Estimates, from a fitted model

For each compound: ML-estimated polycrystalline Poisson's ratio; ML-estimated modulus of elasticity [GPa]; ML-estimated mean atomic volume [Å³ per atom]
YV3 0.35, 74, 17.70
Fe$_{0.943}$Sn$_{0.75}$Ge$_{0.25}$ 0.28, 140, 16.72
Hg$_2$Zn 0.36, 38.1, 20.4
silver hexafluoroaluminate 0.37, 49.3, 13.07
Co$_3$F$_{10}$K 0.26, 61, 13.11
Br$_2$H$_{16}$N$_9$O$_{31}$ 0.32, 19.2, 10.70
Cs$_{0.94}$Tl$_{0.06}$O$_{1.87}$ (I4/mmm, tetragonal) 0.34, 17.2, 24.2
Nd2SrY2O7 0.27, 167, 15.00
Au$_6$Zr 0.40, 98, 17.31
Sn$_{1.007}$Se$_{1.9}$O$_{0.1}$ 0.26, 46.6, 25.5
La$_2$O$_7$SbY 0.27, 198, 14.28
Na3Ta2PSe11 0.29, 24.5, 25.9
La$_2$C$_{1.1796}$Bi$_{1.7694}$ 0.28, 71, 28.2
Mg4P6WO12 0.27, 107, 13.33
Rb3Tc2Cl11 0.28, 19.6, 27.7
K2Tl 0.29, 9.6, 46.2
Br$_5$RbTi 0.28, 14.9, 33.4
Ta$_{0.721}$Nb$_{0.309}$Se$_2$ (P$\bar{6}$m2, hexagonal) 0.25, 69, 21.7